# Approximate values from a learned model for known or invented materials

A (110)-oriented surface of Y(SiN2)F (Cmcm) (from the bulk band edges) was studied in ML-DFT-HSE06, where its ionization energy equals 5.59 eV.

A (110)-oriented surface of Li6Ge2O7 (P21/c) (from the bulk band edges) was studied in ML-DFT-r2SCAN, where its ionization energy equals 6.33 eV.

Within ML-r2SCAN+U, the (11-20) surface of BaMnTeO6 (P312) (from the bulk band edges) is found to have an ionization energy of 7.26 eV.

Within ML-DFT-HSE06, a (10-10)-oriented surface of huntite-type neodymium gallium borate (from the bulk band edges) (remark: 4f levels left out) is found to have an ionization energy of 8.58 eV.

Within ML-DFT-r2SCAN, a (021)-oriented surface of Sr2VN3 (Cmce) (from the bulk band edges) is found to have an ionization energy of 2.83 eV.

Within ML-r2SCAN+U, a (1-20)-oriented surface of BaNi4O8 (P-1) (from the bulk band edges) is found to have an ionization energy of 5.61 eV.

Within ML-r2SCAN+rVV10, a (112)-oriented surface of ordered ReSe0.5S1.5 (Imm2) (from the bulk band edges) is found to have an ionization energy of 5.28 eV.

A (101)-oriented surface of Ra2EuTaO6 (Imma) (from the bulk band edges) was studied in ML-DFT-r2SCAN, where its ionization energy equals 3.31 eV.

The (2-1-16) surface of CuInF6 (R-3) (from the bulk band edges) was studied in ML-DFT-r2SCAN, where its ionization energy equals 10.32 eV.

A (100)-oriented surface of chromium(II) phosphate (P-1) (from the bulk band edges) was studied in ML-DFT-HSE06, where its ionization energy equals 5.95 eV.

A (10-10)-oriented surface of Ra7Nb(CuO3)6 (R-3) (from the bulk band edges) was studied in ML-DFT-HSE06, where its ionization energy equals 4.67 eV.

A (001)-oriented surface of barium fluoride (Pnma) (from the bulk band edges) was studied in ML-DFT-HSE06, where its ionization energy equals 7.94 eV.